triclinic (C8H14Br2)Cl2 (P-1) / ML-r2SCAN+rVV10 shifted to the HSE06 gap / onset of direct absorption at 1 per μm 5.88 eV